* K2TaCl6 [Fm-3m], (100) surface, from the bulk band edges: ML-DFT-HSE06 ionization potential 4.66 eV